Learned estimates of DFT results for possibly hypothetical materials.

With ML-r²SCAN+rVV10, we obtain for O20 Sr5 Ta6 [P21] a hole mass of 5 m_e.